# Estimates from a network trained on simulations for possibly hypothetical materials (not first-principles results)

compound & symmetry & method & result \\
\hline
Cu3SCl2 & Imm2 & ML-r²SCAN, quasi-harmonic to first order & direction-averaged linear expansion coefficient α_L(300 K) computed with the r2SCAN functional 15.2 ppm/K \\
LiAlC & R3̄m, rhombohedral & ML-r2SCAN meta-GGA & average linear thermal expansivity at T = 300 K 11.1 ppm/K \\
In7AlSb8 & Cmmm & ML-r²SCAN+rVV10 & average linear thermal expansivity at T = 300 K 6.4 ppm/K \\
LiTb₂V₁₂Ge₉ & R3̄m, rhombohedral & ML-r²SCAN, quasi-harmonic to first order & direction-averaged linear expansion coefficient α_L(300 K) computed with the r2SCAN functional 10.0 ppm/K \\
Y₂BeC₂ & I4/mmm, tetragonal & ML-r²SCAN, quasi-harmonic to first order & direction-averaged linear expansion coefficient α_L(300 K) computed with the r2SCAN functional 6.8 ppm/K \\
CaMnGe & P4/nmm, tetragonal & ML-r2SCAN meta-GGA & average linear thermal expansivity at T = 300 K 14.3 ppm/K \\
CuAs & P6₃/mmc, hexagonal & ML-r²SCAN, quasi-harmonic to first order & direction-averaged linear expansion coefficient α_L(300 K) computed with the r2SCAN functional 17.1 ppm/K \\
In₂Ga₄Te₉ & C222₁, orthorhombic & ML-r²SCAN+rVV10 & average linear thermal expansivity at T = 300 K 9.2 ppm/K \\
PdSe & Pnma, orthorhombic & ML-r2SCAN meta-GGA & average linear thermal expansivity at T = 300 K 10.0 ppm/K \\
AlMo2Os & Im-3m & ML-r2SCAN meta-GGA & average linear thermal expansivity at T = 300 K 6.1 ppm/K \\
Mg₄Ir₇Si₆ & Im3̄m, cubic & ML-r²SCAN, quasi-harmonic to first order & direction-averaged linear expansion coefficient α_L(300 K) computed with the r2SCAN functional 8.5 ppm/K \\
ZrPt₂ & R3, rhombohedral & ML-r²SCAN, quasi-harmonic to first order & direction-averaged linear expansion coefficient α_L(300 K) computed with the r2SCAN functional 8.9 ppm/K \\